Rough figures, taken from calculations and perturbed at random

approximate r2SCAN predicts that migration of the indium interstitial in rutile titania [P4_2/mnm] (q=+3) (remark: In r2SCAN a form with the displaced host atom further from the guest, or the host further rearranged, lies up to 0.5 eV below the lowest compact form) has a migration barrier (in all three dimensions) of 0.91 eV.